At the ML-r2SCAN+rVV10 level, CuAlGaTe4 (space group I-4) shows a universal anisotropy index of 1.26.
At the ML-r2SCAN level, LiAl3Sb2Te2 (space group P-4m2) shows a universal anisotropy index of 0.78.
According to ML-r2SCAN, V13Mo18RuW16 (space group Pmma) has a universal anisotropy index of 0.266.
According to ML-r2SCAN, CoP3 (space group Im-3) has a universal anisotropy index of 0.036.